Calculated results with some random noise added

According to approximate HSE06, a single O interstitial and substitutional As on the Si site side by side in α-quartz SiO2 [P3221] (remark: the host may rearrange around As_Si–O_i(-3); As_Si–O_i(-3) may not be converged) has a transition level for -1/-3 relative to the VBM of 6.98 eV.

At the approximate HSE06 level, Sc on Si's site next to vanadium (V, which isn't a vacancy) on Si's site in 4H-SiC [P63mc] shows a transition level ε(+/0) measured from the VBM of -0.3 eV.

At the approximate HSE06 level, F substituting for S paired with substitutional Ti on the Mo site at nearest-neighbour distance in bulk 2H-MoS2 shows a transition level for 0/-1 relative to the VBM of 0.25 eV.

At the approximate HSE06 level, the 1NN complex of Cl occupying one O site with Nb substituting for Zr in monoclinic ZrO2 shows a thermodynamic charge transition level (+4/+2) from the valence band of 0.18 eV.

According to approximate HSE06, the indium vacancy in zinc-blende InP (remark: v_In can rearrange into a lower defect) has a transition level for -1/-2 relative to the VBM of 0.85 eV.

According to approximate HSE06, S on O's site in bixbyite In2O3 has a ε(+2/0) referenced to the valence band edge of 1.77 eV.

According to approximate HSE06, the Ca_Al-V_Al complex in wurtzite AlN (remark: Ca_Al–v_Al can rearrange into a lower defect) has a position of the -2/-3 level above the VBM of 2.57 eV.

At the approximate HSE06 level, the nearest-neighbour configuration of a vacant Se site and an empty Se lattice site in zinc-blende ZnSe [F-43m] shows a transition level above valence band (+2/0) of 1.56 eV.